## Au5CuInPdPt5 (P4/mmm)
ML-DFT-r2SCAN results
product of bulk resistivity and mean free path (ρ_0λ) along the optimal axis: 9.7 ×10⁻¹⁶ Ω m²

## Mg2PtZn6 (C2/m)
ML-DFT-r2SCAN results
product of bulk resistivity and mean free path (ρ_0λ) along the optimal axis: 11.5 ×10⁻¹⁶ Ω m²

## Sr2ScSi2 (P4/mbm)
ML-DFT-r2SCAN results
product of bulk resistivity and mean free path (ρ_0λ) along the optimal axis: 32.9 ×10⁻¹⁶ Ω m²

## Lu4SnTe4 (C2/m)
ML-r2SCAN+rVV10 results
product of bulk resistivity and mean free path (ρ_0λ) along the optimal axis: 130 ×10⁻¹⁶ Ω m²

## Ga4Rh3Sc2Zr (Pmmm)
ML-DFT-r2SCAN results
product of bulk resistivity and mean free path (ρ_0λ) along the optimal axis: 10.8 ×10⁻¹⁶ Ω m²

## CHf3Pt (Cmcm)
ML-DFT-r2SCAN results
product of bulk resistivity and mean free path (ρ_0λ) along the optimal axis: 13.0 ×10⁻¹⁶ Ω m²

## Cr2IrNi5 (Amm2)
ML-DFT-r2SCAN results
product of bulk resistivity and mean free path (ρ_0λ) along the optimal axis: 9.7 ×10⁻¹⁶ Ω m²

## FeTe2Ti6 (P-62m)
ML-DFT-r2SCAN results
product of bulk resistivity and mean free path (ρ_0λ) along the optimal axis: 9.7 ×10⁻¹⁶ Ω m²

## Ni3Pd3Pt2 (Immm)
ML-DFT-r2SCAN results
product of bulk resistivity and mean free path (ρ_0λ) along the optimal axis: 7.0 ×10⁻¹⁶ Ω m²

## Ge2Y2Zn (Immm)
ML-DFT-r2SCAN results
product of bulk resistivity and mean free path (ρ_0λ) along the optimal axis: 16.1 ×10⁻¹⁶ Ω m²

## BaMg4Zn2 (Cmmm)
ML-DFT-r2SCAN results
product of bulk resistivity and mean free path (ρ_0λ) along the optimal axis: 10.8 ×10⁻¹⁶ Ω m²

## AlHf6Mo (I4/mmm)
ML-DFT-r2SCAN results
product of bulk resistivity and mean free path (ρ_0λ) along the optimal axis: 15.5 ×10⁻¹⁶ Ω m²

## Cu3TiZn4 (P4/mmm)
ML-DFT-r2SCAN results
product of bulk resistivity and mean free path (ρ_0λ) along the optimal axis: 11.1 ×10⁻¹⁶ Ω m²

## N4NbSc3 (R-3m)
ML-DFT-r2SCAN results
product of bulk resistivity and mean free path (ρ_0λ) along the optimal axis: 13.3 ×10⁻¹⁶ Ω m²

## Sr3Al4Si2 (C2/m)
ML-DFT-r2SCAN results
product of bulk resistivity and mean free path (ρ_0λ) along the optimal axis: 24.4 ×10⁻¹⁶ Ω m²

## Y4Rh3Fe (Pmm2)
ML-DFT-r2SCAN results
product of bulk resistivity and mean free path (ρ_0λ) along the optimal axis: 22.9 ×10⁻¹⁶ Ω m²

## Au2RhY2 (C2/m)
ML-DFT-r2SCAN results
product of bulk resistivity and mean free path (ρ_0λ) along the optimal axis: 16.9 ×10⁻¹⁶ Ω m²

## AsCaPd5 (P4/mmm)
ML-DFT-r2SCAN results
product of bulk resistivity and mean free path (ρ_0λ) along the optimal axis: 20.2 ×10⁻¹⁶ Ω m²

## CuGdLa2Pd (Pmm2)
ML-DFT-r2SCAN results
product of bulk resistivity and mean free path (ρ_0λ) along the optimal axis: 16.4 ×10⁻¹⁶ Ω m²

## AuHf2In2 (P4/mbm)
ML-DFT-r2SCAN results
product of bulk resistivity and mean free path (ρ_0λ) along the optimal axis: 19.1 ×10⁻¹⁶ Ω m²

## Fe4Ni2Sn5 (P2/m)
ML-DFT-r2SCAN results
product of bulk resistivity and mean free path (ρ_0λ) along the optimal axis: 13.3 ×10⁻¹⁶ Ω m²

## CN3Nb3Sb3Ti4 (P3m1)
ML-DFT-r2SCAN results
product of bulk resistivity and mean free path (ρ_0λ) along the optimal axis: 11.5 ×10⁻¹⁶ Ω m²

## Al2Pt6Zn (C2/m)
ML-DFT-r2SCAN results
product of bulk resistivity and mean free path (ρ_0λ) along the optimal axis: 10.9 ×10⁻¹⁶ Ω m²

## CaGaPt2Si (P4/nmm)
ML-DFT-r2SCAN results
product of bulk resistivity and mean free path (ρ_0λ) along the optimal axis: 10.0 ×10⁻¹⁶ Ω m²

## Hf4GeNSb (Cmcm)
ML-DFT-r2SCAN results
product of bulk resistivity and mean free path (ρ_0λ) along the optimal axis: 19.3 ×10⁻¹⁶ Ω m²

## CaCu2Mg4 (P4_2/mnm)
ML-DFT-r2SCAN results
product of bulk resistivity and mean free path (ρ_0λ) along the optimal axis: 12.0 ×10⁻¹⁶ Ω m²

## CHfTa (Pnma)
ML-DFT-r2SCAN results
product of bulk resistivity and mean free path (ρ_0λ) along the optimal axis: 10.2 ×10⁻¹⁶ Ω m²

## Mo5PdSi2 (Immm)
ML-DFT-r2SCAN results
product of bulk resistivity and mean free path (ρ_0λ) along the optimal axis: 10.6 ×10⁻¹⁶ Ω m²

## BaHg3HoIn6Ir (P4/mmm)
ML-DFT-r2SCAN results
product of bulk resistivity and mean free path (ρ_0λ) along the optimal axis: 15.0 ×10⁻¹⁶ Ω m²

## ScV2Ge2 (I4/mmm)
ML-DFT-r2SCAN results
product of bulk resistivity and mean free path (ρ_0λ) along the optimal axis: 17.1 ×10⁻¹⁶ Ω m²

## Al3Hf8Mg3 (Immm)
ML-DFT-r2SCAN results
product of bulk resistivity and mean free path (ρ_0λ) along the optimal axis: 17.4 ×10⁻¹⁶ Ω m²

## AuGa3Pd12 (P4/mmm)
ML-DFT-r2SCAN results
product of bulk resistivity and mean free path (ρ_0λ) along the optimal axis: 11.5 ×10⁻¹⁶ Ω m²